Values estimated by a neural network for real and hypothetical materials:

Y2GaSbO7 [Imma] / ML-HSE06 hybrid DFT / sub-bandgap reflectance 0.104
tetragonal BaNiSr₂ [I-42m] / ML-r2SCAN+rVV10 / Re εr at 633 nm wavelength -5.8
orthorhombic CoMnSi [Pnma] / ML-r2SCAN meta-GGA / ρλ product along the least favorable axis 37.1 ×10⁻¹⁶ Ω m²
scandium disilicate (111) (thortveitite structure) covered by Cu₃Au (111) / ML-r2SCAN+rVV10 (remark: this method failed a lab check) / W_adh (upper limit 2 × metal surface energy) 0.72 J/m2